Neural-network predictions (not first-principles results).

* Sr$_3$(AsO$_4$)$_2$(011) slab (P2$_1$/c, No. 14), from the bulk band edges: ML-HSE ionization energy 6.94 eV
* W$_2$AlSi$_3$(100) slab (C2, No. 5): ML-r²SCAN surface energy 2.35 J/m2
* CuGeIrSe$_4$ (Imma, No. 74): ML-r²SCAN electronic permittivity 15.1
* La$_2$Ir$_2$Cu (I4/mmm, No. 139): ML-r²SCAN predicted band gap 0.00 eV
* NaNbO3/KTaO3 on KNbO3(001): an ML model of a dielectric-dependent hybrid + SOC (remark: this method failed a lab check) electron barrier from the first layer into the second 0.41 eV
* BaMoO3 (Cmm2), (111) surface: ML-r²SCAN surface energy 1.17 J/m2
* AuCu3 on AlGaAs2(110): ML-r2SCAN with HSE06 band edges (remark: this method failed a lab check) electron barrier 0.99 eV
* Ba$_2$CuNi$_2$V$_3$O$_{12}$ (C2/c, No. 15): ML-r2SCAN+U bulk modulus 92 GPa
* Sr0.5Pb0.5Sn0.75Ti0.25O3/BaSn0.25Ti0.75O3 on Ca0.5Pb0.5ZrO3(001): an ML model of a dielectric-dependent hybrid + SOC (remark: this method failed a lab check) electron barrier from the first layer into the second -1.09 eV
* Ru$_2$ZrZn(001) slab (P4/mmm, No. 123): ML-r²SCAN surface energy 2.15 J/m2
* Ra$_7$SrTi$_8$O$_{24}$ (I4mm, No. 107), migration of the Ra vacancy, ion charge: 2, path: the easiest: ML-HSE06 on a learned potential's paths migration barrier 4.11 eV
* Ba$_x$Sr$_{1-x}$HfO$_3$ (x = 0.5)/SrHfO$_3$ heterostructure (substrate: BiSc$_{0.5}$In$_{0.5}$O$_3$(001)): an ML model of a dielectric-dependent hybrid + SOC (remark: this method failed a lab check) hole barrier from the first layer into the second 0.03 eV
* RhAl$_3$(112) slab (I4/mmm, No. 139): ML-r²SCAN work function 4.42 eV
* amorphous Ge$_{22.8}$Ti$_{14.6}$O$_{38.2}$N$_{24.4}$: an ML model of a learned potential density 4.16 g/cm³
* R-3m LaCuO2(01-12) on I4/mmm Ca2ZnN2(001): ML-r2SCAN+rVV10 with HSE06 band edges valence offset (film less substrate) -1.85 eV
* SrSn(BO$_3$)$_2$ (R$\bar{3}$, No. 148): ML-G0W0 with spin-orbit coupling predicted band gap 6.99 eV